ML estimates for possibly hypothetical materials.

## a-Al–Si–Sc–Ta–O (12.8 at.% Al, 8.9 at.% Si, 7.5 at.% Sc, 6.4 at.% Ta and 64.3 at.% O)
ML-r²SCAN results
remark: a learned potential made the glass
formation energy: -3.1 eV/atom